Throughout this document, values are a machine-learned model's estimates of what the named functional would produce, not calculations or measurements. Some random noise has been added.

Our surrogate HSE06 estimate of the neutral-pair binding energy for a single S atom replacing O in the first coordination shell of a vacant Zr site in ZrO2 (P21/c) is about 5.2 eV.
With exchange and correlation described by surrogate HSE06, the binding energy (cost of moving the two defects far apart, all species neutral) for a complex of Se substituting for O and Nb occupying one Ga site at nearest-neighbour separation in crystalline InGaZnO4, with Ga and Zn ordered in rows is -0.68 eV.
Here the interface segregation energy (lowest-energy interface site minus semiconductor bulk site) for an interface between Mg and Ge(001) containing the Zr_i defect (remark: an idealized interface) is given by surrogate r2SCAN as -1.5 eV.
Modelling the 1NN complex of one C atom in place of a host In atom with a single Mo interstitial in zinc-blende InP with surrogate HSE06, one finds that the neutral binding energy (referenced to the two isolated neutral defects, positive if pairing is favoured) is 3.43 eV.
Density functional theory with surrogate HSE06 puts the association energy (energy released on pairing, with all species neutral) for the first-neighbour pair formed by C occupying one Ge site and an interstitial S atom in rutile GeO2 at 3.3 eV.
Surrogate HSE06 | Al at an interstitial site attached to the vacancy-centred SnV cluster in Ge | interstitial binding energy (relative to the existing neutral cluster and a distant neutral interstitial, positive if bound) | about 5.0 eV
Surrogate r2SCAN predicts the segregation energy per dopant atom for P occupying one Ge site at the junction of Cu and Ge(001) (remark: an idealized interface) to be -1.0 eV.
Note that the surrogate r2SCAN+rVV10 work of separation (relaxed separated slabs minus the joined interface, per unit area, with the impurity on its preferred side) for Au(111)/Co2Si-type Ni2Si(210) with O at 3.2 atoms per nm² between film and substrate (remark: this method has passed no lab check, and failed one on pairs that react) is 1.8 J/m².
Evaluating the neutral-pair binding energy (positive when the pair is more stable than its separate neutral parts) for the 1NN complex of the Zr interstitial with an interstitial N atom in Ge (Fd-3m) with surrogate HSE06 gives 2.7 eV.
Surrogate r2SCAN puts the interfacial segregation energy (energy at the preferred interface site, taking the semiconductor interior as zero) for an interface between EuSi2 (ThSi2 type) and Si(001) containing Be occupying one Si site (remark: an idealized interface) at -2.1 eV.
Note that the surrogate HSE06 complex binding energy (sum of the two neutral formation energies minus that of the neutral pair) for a pair of adjacent defects in zinc-blende GaSb comprising Mn at an interstitial site and the F_Sb substitutional defect is 2.3 eV.
For a single Cu atom replacing Si and interstitial Cu side by side in silicon (remark: all defects neutral), surrogate HSE06 gives the pairwise binding energy as 1.36 eV.
Note on Ir(111) in contact with Ta2O5(110) (B-type pentoxide structure) across an interface containing Al at 10.9 atoms per nm² (remark: this method failed a lab check: a work of adhesion's change between two substrates): work of separation after relaxation with surrogate r2SCAN+rVV10 is 2.24 J/m².
[surrogate r2SCAN+rVV10] The impurity-modified work of separation for Nb(110) on TiAl-ended Ti3AlN(111) (antiperovskite structure) with an amount of Mn equivalent to 0.54 ML between them (remark: this method has passed no lab check, and failed one on pairs that react) is 4.3 J/m2.
Surrogate r2SCAN predicts the interfacial segregation energy (energy at the preferred interface site, taking the semiconductor interior as zero) for one Ti atom in an interstitial position at the plane of contact between Bi and Ge(001) (remark: an idealized interface) to be about -0.7 eV.
Note on Li at an interstitial site directly beside one Si atom in place of a host Mo atom in MoS2 (P63/mmc): binding energy (cost of moving the two defects far apart, all species neutral) with surrogate HSE06 is 1.2 eV.
If you need the pair binding energy (energy of the isolated neutral defects minus that of the neutral pair) for a single B interstitial and a single Ga atom replacing Ge in adjacent positions in the germanium lattice, surrogate HSE06 gives about 1.2 eV.
Our surrogate r2SCAN+rVV10 estimate of the relaxed separation work (lower of the values for leaving the impurity on the film or on the substrate) for the W(110)/NbB(010) (CrB structure) interface after the addition of H at a dose of 1.2e15 cm^-2 (remark: this method has passed no lab check, and failed one on pairs that react) is about 4.0 J/m2.
